Machine-learning estimates, not calculations

At the surrogate r²SCAN+rVV10 level, a NdCd(110)/YbSi2(10-11) stack shows a work of separation of 1.95 J/m².
According to surrogate r²SCAN+rVV10, a LaNi2(100)/ZrB12(100) stack has a work of separation of 3.88 J/m².
According to surrogate r²SCAN+rVV10, a HfC(100)/FeSe2(010) stack (remark: this method failed a lab check: work of separation) has a work of separation of 0.85 J/m².
At the surrogate r²SCAN+rVV10 level, an YPd3(110)/YbHg(100) stack shows a work of separation of 3.18 J/m².
At the surrogate r²SCAN+rVV10 level, a CrO2(110)/GaSb(100) stack (remark: this method failed a lab check: work of separation) shows a work of separation of 1.12 J/m².
According to surrogate r²SCAN+rVV10, a tetragonal MoO2(100)/ScS(100) stack has a work of separation of 1.8 J/m².
According to surrogate r²SCAN+rVV10, R-3m CaCN2(01-12) on Imma Ca3GeO(121) has a work of separation of 0.89 J/m².
According to surrogate r²SCAN+rVV10, a Ta2C(10-10)/Mo5Si3(100) stack has a work of separation of 5.57 J/m².